Machine-learning estimates for materials that may not exist (not calculations).

[ML-DFT (r2SCAN)] InFe3C in No. 221: plasma energy = 2.50 eV